# Learned estimates of DFT results for known or invented materials (not calculations)

Crystal & Method & Remark & ΔE$_c$ (second layer relative to the first layer) [eV] \\
\hline
Si0.8125Ge0.1875/Si0.28125Ge0.65625Sn0.0625 on Si(001) & ML-HSE06+SOC & this method failed a lab check & 0.16 \\
Al0.8125Ga0.1875P/Al0.25Ga0.75As on GaAs(001) & ML-HSE06+SOC & this method failed a lab check & 0.43 \\
In$_x$Ga$_{1-x}$As (x = 0.9375)/In$_{0.6875}$Al$_{0.3125}$As$_{0.25}$P$_{0.75}$ interface grown on In$_{0.5}$Ga$_{0.5}$As(001) & ML-HSE06+SOC & this method failed a lab check & 0.77 \\
In0.875Ga0.125As0.4375P0.5625/MgS on InP(001) & ML-HSE06+SOC & this method failed a lab check & 1.12 \\
AlP/Al$_{0.375}$Ga$_{0.625}$As$_{0.9375}$Sb$_{0.0625}$ interface grown on InAs$_{0.9375}$Sb$_{0.0625}$(001) & ML-HSE06+SOC & this method failed a lab check & 0.13 \\
In$_x$Ga$_{1-x}$As (x = 0.8125)/GaAs$_{1-x}$Sb$_x$ (x = 0.6875) interface grown on MgS$_{0.9375}$Te$_{0.0625}$(110) & ML-HSE06+SOC & this method failed a lab check & 0.62 \\
In$_{0.125}$Al$_{0.5}$Ga$_{0.375}$As/AlAs interface grown on In$_{0.875}$Al$_{0.125}$As(001) & ML-HSE06+SOC & this method failed a lab check & 0.08 \\
In$_x$Al$_{1-x}$As (x = 0.8125)/GaAs$_{1-x}$P$_x$ (x = 0.5) interface grown on GaAs(110) & ML-HSE06+SOC & this method failed a lab check & 0.51 \\